Calculated results with some random noise added

zinc-blende GaAs, nitrogen replacing an arsenic atom next to interstitial lithium
functional: approximate HSE06
binding energy for E_F pinned at the valence band's top: -0.54 eV

monoclinic ZrO2, nearest-neighbour pair of a vacancy on the Zr sublattice and substitutional Ti on the Zr site
functional: approximate HSE06
remark: the host may rearrange around Ti_Zr–v_Zr(0); Ti_Zr–v_Zr can rearrange into a lower defect; the host may rearrange around v_Zr(0); v_Zr can rearrange into a lower defect
binding energy (positive if they attract) (between neutral defects): 0.34 eV